Surrogate-model predictions

ML-predicted HSE06 predicts that tellurium at the oxygen position adjacent to indium at the gallium position in monoclinic Ga2O3 (remark: shallow levels aren't counted) has a transition level ε(2+/0) measured from the VBM of 1.62 eV.
ML-estimated HSE06 gives Se on O's site next to interstitial C in HfO2 (Pca21) (remark: shallow levels aren't counted) a transition level ε(8+/6+) measured from the VBM of 0.33 eV.
ML-HSE06 gives magnesium at the silicon position adjacent to arsenic at the silicon position in 4H-SiC (P63mc) a binding energy of the complex for (As_Si–Mg_Si)′ from As_Si^{•} + Mg_Si′′ (energy released on pairing) of 0.9 eV.
ML-HSE06 gives interstitial C next to interstitial Cu in monoclinic ZrO2 (P21/c) a binding energy of the complex for (C_i–Cu_i)^{•} from C_i^{×} + Cu_i^{•} (energy released on pairing) of 0.75 eV.
ML-estimated HSE06 gives As on Al's site next to Si on O's site in alpha-Al2O3 (R-3c) a binding energy of the complex for (As_Al–Si_O)^{••••••••} from As_Al^{••} + Si_O^{••••••} (energy released on pairing) of -2.94 eV.
estimated HSE06 predicts that P on Hf's site next to Sb on Hf's site in HfZrO4 (Pc) (an ordered alloy) has a binding energy of the complex for (P_Hf–Sb_Hf)^{×} from P_Hf^{•} + Sb_Hf′ (energy released on pairing) of 0.62 eV.
estimated r2SCAN gives V_Y-mediated Nb_Y diffusion in bixbyite Y2O3 (Ia-3) (charge state -2) a migration barrier of 2.85 eV.
surrogate HSE06 predicts that Hf on Ga's site next to Nb on Ga's site in wurtzite GaN (P63mc) (remark: shallow levels aren't counted) has a transition level ε(+/0) measured from the VBM of 3.19 eV.
ML-predicted HSE06 gives a sodium interstitial adjacent to titanium at the boron position in h-BN a binding energy of the complex for (Ti_B–Na_i)^{••} from Ti_B^{•} + Na_i^{•} (energy released on pairing) of -0.39 eV.
estimated HSE06 predicts that C on O's site next to Re on Si's site in alpha-quartz SiO2 (P3221) has a binding energy of the complex for (C_O–Re_Si)′′ from C_O′′ + Re_Si^{×} (energy released on pairing) of 1.59 eV.
ML-predicted HSE06 gives a copper interstitial adjacent to arsenic on a lattice site in diamond cubic Si (Fd-3m) a binding energy of the complex for neutral pair from neutral constituents (energy released on pairing) of 0.43 eV.
ML-predicted HSE06 predicts that nickel at the aluminum position adjacent to hafnium at the aluminum position in wurtzite AlN has a binding energy of the complex for neutral pair from neutral constituents (energy released on pairing) of 4.11 eV.
ML-estimated HSE06 gives silicon at the gallium position adjacent to cadmium at the gallium position in InGaZnO4 (P2/m) (an ordered alloy) a binding energy of the complex for Fermi level at the conduction band minimum (energy released on pairing) of 0.58 eV.
ML-HSE06 gives Mg on In's site next to interstitial C in zinc-blende InP (F-43m) (remark: shallow levels aren't counted) a transition level ε(+/0) measured from the VBM of 0.87 eV.
ML-predicted r2SCAN gives interstitial bromine (Br_i) diffusion in zinc-blende ZnSe (F-43m) (charge state -1) a migration barrier of 0.78 eV.